Surrogate-model predictions

A complex of Pd on a lattice site and B on a lattice site in C [Fd-3m, No. 227] was studied in ML-HSE06, where its pairing energy (positive if bound) for B(C)^{1-} + Pd(C)^{2-} → (B(C)–Pd(C))^{3-} equals -1.78 eV.